| compound | theory | remark | refractive index at 633 nm |
|---|---|---|---|
| amorphous Al50Si36Y14 oxide | ML-r2SCAN with HSE06's shift | a learned potential made the glass; this method failed a lab check | 1.65 |